# Predictions of a model fitted to DFT for real and hypothetical materials (not first-principles results)

* trigonal Ti₃TaIn₂C₂ (P-3m1): ML-vdW-DF-cx formation energy -0.72 eV per atom
* cubic Zn₇Ga (Fm-3m): ML-r2SCAN formation energy 0.07 eV per atom
* tetragonal Y₄ZnTe₂S₁₁ (P-4m2): ML-r2SCAN+D4 formation energy -1.40 eV per atom
* Sc3Pd2Cu (P4/mmm): ML-r2SCAN formation energy -0.70 eV per atom